Within ML-r²SCAN+rVV10 with HSE06 band edges, Ti2GaN(0001)/Sn2S3(101) (remark: this method failed a lab check) is found to have an electron barrier of 0.65 eV. MoC(10-10)/SrMg2As2(0001) was studied in ML-r²SCAN+rVV10 with HSE06 band edges (remark: this method failed a lab check), where its electron barrier equals 0.88 eV. Within ML-HSE, Sr2Mg3Zr15Cr6W4N30 (Pm) is found to have a predicted band gap of 0.05 eV. Within ML-r²SCAN, Pd2Ru3Ga (P-3m1) is found to have a shear modulus of 87 GPa. Within ML-r²SCAN, Mg2MoO5 (Cmcm) is found to have a hole mass of 1.83 m_e. Within ML-r²SCAN+rVV10, the Ag(111)/B-terminated aluminium diboride-type TiB2(0001) interface (remark: this method failed a lab check) is found to have a work of separation of 2.82 J/m². the CdS/In0.0625Al0.25Ga0.6875As0.4375Sb0.5625 interface on a (001) InP substrate was studied in ML-HSE06 + SOC (remark: this method failed a lab check), where its electron barrier from the first layer into the second equals 0.69 eV. monoclinic Ga3Nb12AsO36(10-1) surface (Cm, No. 8) was studied in ML-r²SCAN+rVV10, where its ionization energy equals 6.75 eV.